Values estimated by a neural network

At the ML-r²SCAN level, non-crystalline Al₀.₄Sc₀.₃₇Si₀.₂₃O₁.₆₁₅ (remark: a learned potential made the glass) shows a formation energy per atom (ΔEf) of -3.3 eV atom⁻¹.
At the ML-r²SCAN level, amorphous Ge82Mg18 oxide (remark: a learned potential made the glass) shows a formation energy per atom (ΔEf) of -2.2 eV atom⁻¹.
At the ML-r2SCAN+D3 level, non-crystalline As₄₉Se₄₁Si₁₀ (remark: a learned potential made the glass) shows a formation energy per atom (ΔEf) of -0.1 eV atom⁻¹.
According to ML-r2SCAN+D3, non-crystalline Ge₁₄Te₈₆ (remark: a learned potential made the glass) has a formation energy per atom (ΔEf) of 0.1 eV atom⁻¹.
At the ML-r2SCAN+D3 level, non-crystalline Ge₅Se₃₄Si₈Te₅₃ (remark: a learned potential made the glass) shows a formation energy per atom (ΔEf) of 0.0 eV atom⁻¹.
According to ML-r²SCAN, amorphous Si68Al20Ti7Mg5 oxide (remark: a learned potential made the glass) has a formation energy per atom (ΔEf) of -3.0 eV atom⁻¹.
At the ML-r2SCAN+D3 level, amorphous Ge30Sb15As9Te46 (remark: a learned potential made the glass) shows a formation energy per atom (ΔEf) of 0.1 eV atom⁻¹.
According to ML-r²SCAN, non-crystalline Y₀.₅₄Si₀.₄₆OxNy (N/(N+O) = 0.06) (remark: a learned potential made the glass) has a formation energy per atom (ΔEf) of -3.3 eV atom⁻¹.